* amorphous In39Zn32Hf15Sn14 oxide: ML-r2SCAN+rVV10 (remark: a learned potential made the glass) tensile modulus 113 GPa